Estimated by a model fitted to DFT

The Cl_i-N_i pair in rutile SnO2 [P42/mnm] was studied in ML-HSE06, where its charge-neutral pair binding energy equals 1.79 eV.
Within surrogate HSE06, substitutional Zn on the In sublattice beside K substituting for In in zinc-blende InP [F-43m] is found to have an energy lowering upon pairing, K_In(-2) + Zn_In(-1) → K_In–Zn_In(-3) of -0.42 eV.
Within ML-estimated HSE06, the first-neighbour pair formed by a single C atom replacing As and Al substituting for Ga in In0.5Ga0.5As, with In and Ga in alternate (001) planes (the real alloy is mostly random) is found to have a binding energy (positive if they attract) (Fermi level at the valence band's top) of 0.08 eV.
Within surrogate HSE06, Be at a site normally held by Ti immediately neighbouring substitutional Te on the O site in anatase TiO2 is found to have a pair binding energy (Be_Ti(-2) + Te_O(+2) → Be_Ti–Te_O(0)) of 2.01 eV.
Pt on Si's site next to interstitial Cu in diamond cubic Si was studied in ML-predicted HSE06, where its binding energy for E_F pinned at the conduction band's bottom equals 1.05 eV.
Within surrogate HSE06, a complex of a vacancy on the Si sublattice and the Zr-on-Si substitution at nearest-neighbour separation in sinoite (Si2N2O) is found to have a fixed-charge binding energy for Zr_Si(0) + v_Si(-4) → Zr_Si–v_Si(-4) of 1.34 eV.
A single Hf atom replacing Ga next to the Se-on-Sb substitution in zinc-blende GaSb was studied in ML-HSE06, where its binding energy (positive if they attract) (Fermi level at the conduction band's bottom) equals 0.37 eV.
Within ML-predicted HSE06, the Sn_Ce-Y_Ce pair in fluorite CeO2 is found to have a binding energy (positive if they attract) (Sn_Ce(0) + Y_Ce(-1) → Sn_Ce–Y_Ce(-1)) of 0.2 eV.
Within ML-predicted HSE06, a Ca atom occupying an In site paired with a F interstitial in bixbyite In2O3 is found to have an association energy for Ca_In(-1) + F_i(0) → Ca_In–F_i(-1) of 0.55 eV.
Within ML-HSE06, a nearest-neighbor pair of an extra, interstitial chromium atom and titanium at a gallium site in monoclinic Ga2O3 is found to have a binding energy for E_F pinned at mid-gap of -0.75 eV.
Within ML-estimated HSE06, a nearest-neighbor pair of strontium at a zinc site and a nickel atom occupying a zinc site in wurtzite ZnO [P63mc] is found to have a binding energy of the complex formed via Ni_Zn(+1) + Sr_Zn(0) → Ni_Zn–Sr_Zn(+1) of 0.15 eV.
A nearest-neighbor pair of a nitrogen interstitial and an In_La substitution in hexagonal La2O3 was studied in ML-predicted HSE06, where its binding energy (positive if they attract) (between neutral defects) equals 0.41 eV.